| compound | space group | case | theory | remark | result |
|---|---|---|---|---|---|
| amorphous Hf-La-O-N (cation ratio Hf:La = 68:32, N/(N+O) = 0.13) | - | - | ML-r2SCAN | a learned potential made the glass | static dielectric constant ε_0 22 |
| La5As4S | Immm, No. 71 | (010) surface | ML-r2SCAN | - | work function φ 3.0 eV |